Machine-learning estimates, not calculations

At the surrogate HSE06 level, As substituting for Hf next to the Hf vacancy in monoclinic HfO2 shows a binding energy (positive if they attract) (As_Hf(+1) + v_Hf(-4) → As_Hf–v_Hf(-3)) of 1.79 eV.